# ML estimates for real and hypothetical materials (not simulated directly)

Ca(001) coating on lithium niobate-type LiTaO3(11−20) by ML-r²SCAN+rVV10 (remark: this method failed a lab check) → work of separation 1.63 J/m²
V(110) coating on N-terminated ε-Fe2N-type Ta2N(11−21) by ML-r²SCAN+rVV10 (remark: this method failed a lab check) → work of separation 4.61 J/m²
Pd(001) coating on TaN(10−10) (tungsten carbide type) by ML-r²SCAN+rVV10 (remark: this method failed a lab check) → work of separation 2.65 J/m²
Y(0001) on LaPO4(010) (monazite structure) by ML-r²SCAN+rVV10 (remark: this method failed a lab check) → work of separation 1.12 J/m²